According to ML-r²SCAN+rVV10, the interface between W(110) and baddeleyite-structured ZrO₂(001) (remark: this method failed a lab check) has a work of separation of 2.19 J/m2.
According to ML-r²SCAN+rVV10, the interface between Al(111) and LaScO₃(001) (remark: this method failed a lab check) has a work of separation of 1.31 J/m2.